Machine-learning estimates, not calculations

Formula, Theory, Work per unit area to separate the interface into two free surfaces [J m⁻²]
Mo(111) [Im-3m]/ZrTe(11-20) [P-6m2] junction, ML-predicted r²SCAN+rVV10, 2.84
WP2(021) [Cmc2_1]/ThGe(100) [Fm-3m] junction, ML-predicted r²SCAN+rVV10, 1.81
Pbca HfO2(010) on P21/m HfSe3(001), ML-predicted r²SCAN+rVV10, 0.38
Pm-3m YAg(110) on Pm-3n Mo3Ge(110), ML-predicted r²SCAN+rVV10, 3.2